By comparison, the ML-estimated volume per atom of CdAsH₈C₆ClO₃ (space group No. 15) is 11.57 Å³.